Machine-learning estimates, not calculations

At the ML-estimated r2SCAN+rVV10 level, the Zn(0001)–TiO2(001) (brookite type) interface (remark: this method failed a lab check: a work of adhesion's change between two substrates) shows an interface separation energy of 0.68 J m⁻².
According to ML-estimated r2SCAN+rVV10, P4/nmm ZrS(001) on Fm-3m SrSe(100) (remark: this method failed a lab check: work of separation) has a work of separation per unit area of 0.36 J m⁻².
At the ML-estimated r2SCAN+rVV10 level, MgCO3(10-14) [R-3c] with a Pt(100) [Fm-3m] overlayer (remark: this method failed a lab check: work of separation) shows a work of separation per unit area of 0.57 J m⁻².
At the ML-estimated r2SCAN+rVV10 level, the Al(111)–ruthenium diboride-type RuB2(210) interface (remark: this method has passed no lab check, and failed one on pairs that react) shows an interface separation energy of 2.74 J m⁻².
According to ML-estimated r2SCAN+rVV10, Pnma NiSi(001) on R-3m Bi4Se3(0001) has a work of separation per unit area of 0.87 J m⁻².
At the ML-estimated r2SCAN+rVV10 level, TiCoSb(110) [F-43m] with a ScAl3(100) [Pm-3m] overlayer (remark: this method failed a lab check: work of separation) shows a work of separation per unit area of 2.59 J m⁻².
At the ML-estimated r2SCAN+rVV10 level, I4/m Ga2Te5(100) on Pnma PbBr2(001) shows a work of separation per unit area of 0.23 J m⁻².
At the ML-estimated r2SCAN+rVV10 level, P4/nmm BaHCl(101) on F-43m GaP(110) shows a work of separation per unit area of 0.52 J m⁻².
According to ML-estimated r2SCAN+rVV10, Ag(111) [Fm-3m] with a LaMg(100) [Pm-3m] overlayer has a work of separation per unit area of 1.93 J m⁻².
According to ML-estimated r2SCAN+rVV10, NbAs(103) [I41md] with a NbN(10-12) [P-6m2] overlayer has a work of separation per unit area of 3.06 J m⁻².
At the ML-estimated r2SCAN+rVV10 level, Al(001) on CaTiO3(100) (orthorhombic perovskite structure) (remark: this method failed a lab check: a work of adhesion's change between two substrates) shows an interface separation energy of 1.12 J m⁻².
According to ML-estimated r2SCAN+rVV10, AgCl(100) [Fm-3m] with a ZnAl2Se4(001) [I-4] overlayer has a work of separation per unit area of 1.02 J m⁻².